{"compound": "trigonal ordered BaCd0.5Zn0.5OS", "space_group": "P3m1", "method": "ML-r2SCAN meta-GGA", "electron effective mass [mₑ]": 0.31}
{"compound": "monoclinic Cs3CrV2O6", "space_group": "C2/m", "method": "ML-r2SCAN+U", "bulk modulus B [GPa]": 82}